Approximate values: calculated results with some random noise added.

For the junction between Ga0.625In0.375As and In0.9375Ga0.0625As0.125P0.875, strained to InP (110), the conduction-band offset (In0.9375Ga0.0625As0.125P0.875 minus In0.375Ga0.625As) at the approximate HSE06 + SOC level of theory is 0.19 eV.
Approximate HSE06 + SOC conduction-band offset (In0.75Ga0.25As minus GaAs0.1875Sb0.8125) for GaAs0.1875Sb0.8125/In0.75Ga0.25As on InP(001): about -0.89 eV.
The approximate HSE06 + SOC number for the conduction-band offset (Cd0.375Mg0.625Se0.5Te0.5 minus Zn0.625Cd0.375Te) of the junction between Cd0.375Zn0.625Te and Cd0.375Mg0.625Se0.5Te0.5, strained to Zn0.5625Mg0.4375Te (001) is -0.25 eV.
The approximate HSE06 + SOC value of the conduction-band offset (GaAs0.125P0.875 minus GaP) for the junction between GaP and GaP0.875As0.125, strained to GaP (001) is -0.01 eV.
Note on In0.6875Ga0.3125As0.0625P0.9375/InP on InP(110): conduction-band offset (InP minus In0.6875Ga0.3125As0.0625P0.9375) with approximate HSE06 + SOC is about 0.2 eV.
Entry for the junction between GaSb and Ga0.125Al0.875Sb, strained to GaSb (110): approximate HSE06 + SOC conduction-band offset (Al0.875Ga0.125Sb minus GaSb) = about 0.45 eV.
Estimated conduction-band offset (In0.25Ga0.75As0.3125Sb0.6875 minus In0.1875Ga0.8125Sb) for the junction between Ga0.8125In0.1875Sb and In0.25Ga0.75As0.3125Sb0.6875, strained to InP0.5625Sb0.4375 (001) (approximate HSE06 + SOC): about -0.19 eV.
Note on In0.75Ga0.25As0.875Sb0.125/Al0.5625Ga0.4375Sb on GaSb(001): conduction-band offset (Al0.5625Ga0.4375Sb minus In0.75Ga0.25As0.875Sb0.125) with approximate HSE06 + SOC is 1.19 eV.
Next is the junction between GaSb and In0.375Ga0.625As0.3125Sb0.6875, strained to GaSb (110), where approximate HSE06 + SOC puts the conduction-band offset (In0.375Ga0.625As0.3125Sb0.6875 minus GaSb) at about -0.19 eV.
For In0.25Al0.75As0.4375P0.5625/GaAs on GaAs(001), the conduction-band offset (GaAs minus In0.25Al0.75As0.4375P0.5625) at the approximate HSE06 + SOC level of theory is about -0.30 eV.
In the approximate HSE06 + SOC description of the junction between Mg0.4375Cd0.5625S and Al0.1875Ga0.8125As0.75P0.25, strained to Ge (110) (remark: this method failed a lab check: barrier for electrons), the conduction-band offset (Al0.1875Ga0.8125As0.75P0.25 minus Cd0.5625Mg0.4375S) is about 0.21 eV.
The approximate HSE06 + SOC prediction for the conduction-band offset (Al0.5Ga0.5Sb minus Al0.3125Ga0.6875Sb) of the junction between Ga0.6875Al0.3125Sb and Ga0.5Al0.5Sb, strained to GaSb (001) is -0.06 eV.
The approximate HSE06 + SOC value of the conduction-band offset (GaAs0.0625P0.3125Sb0.625 minus Zn0.375Cd0.625S0.1875Se0.8125) for the junction between Zn0.375Cd0.625S0.1875Se0.8125 and GaAs0.0625P0.3125Sb0.625, strained to InP (110) (remark: this method failed a lab check: barrier for electrons) is 0.13 eV.
Applied to the junction between In0.1875Al0.8125As0.9375P0.0625 and GaAs, strained to GaAs (001), approximate HSE06 + SOC gives the conduction-band offset (GaAs minus In0.1875Al0.8125As0.9375P0.0625) as 0.00 eV.
Note on the junction between InAs and In0.125Al0.0625Ga0.8125Sb, strained to InAs (001): conduction-band offset (In0.125Al0.0625Ga0.8125Sb minus InAs) with approximate HSE06 + SOC is about 1.1 eV.
System: the junction between In0.4375Al0.5Ga0.0625P and In0.3125Al0.0625Ga0.625P, strained to GaAs (001); functional: approximate HSE06 + SOC; conduction-band offset (In0.3125Al0.0625Ga0.625P minus In0.4375Al0.5Ga0.0625P): about 0.06 eV.
Note that the approximate dielectric-dependent hybrid + SOC conduction-band offset (Ba0.5Pb0.5TiO3 minus KNbO3) for KNbO3/Ba0.5Pb0.5TiO3 on KNbO3(001) (remark: this method failed a lab check: barrier for electrons) is about 0.5 eV.
